Estimates for ideal, clean interfaces

formula; method; remark; work of separation [J/m²]
LaNi2(100) (Fd-3m) with a NbGe2(10-11) (P6_222) overlayer; estimated r²SCAN+rVV10; -; 2.97
Pnma NiSi(011) on P4/mmm TiAl(001); estimated r²SCAN+rVV10; -; 4.46
F-43m AlP(100) on P-31m SrSb2O6(10-12); estimated r²SCAN+rVV10; -; 2.64
Pnma AlO2H(100) on Pnma MgB4(001); estimated r²SCAN+rVV10; -; 0.91
Ru2B3(10-10) (P6_3/mmc) with a Cr3C2(101) (Pnma) overlayer; estimated r²SCAN+rVV10; -; 5.12
KBiS2(10-14) (R-3m) with a CuAl(001) (C2/m) overlayer; estimated r²SCAN+rVV10; this method failed a lab check: work of separation; 1.15
Ni2Si(001) (Pnma) with a TaTe2(20-1) (C2/m) overlayer; estimated r²SCAN+rVV10; -; 1.22
InN(10-10) (P6_3mc) with a Ru(10-10) (P6_3/mmc) overlayer; estimated r²SCAN+rVV10; this method failed a lab check: work of separation; 2.81
ThSe2(001) (Pnma) with a CaPtF6(11-20) (R-3) overlayer; estimated r²SCAN+rVV10; -; 1.33
Im-3m Mo(110) on I4/mcm Zr2Si(101); estimated r²SCAN+rVV10; -; 4.38
Cmcm Nb2B3(010) on R-3m Pt3Te4(0001); estimated r²SCAN+rVV10; -; 2.28
R3m MoS2(0001) on Fm-3m K2SiF6(111); estimated r²SCAN+rVV10; -; 0.24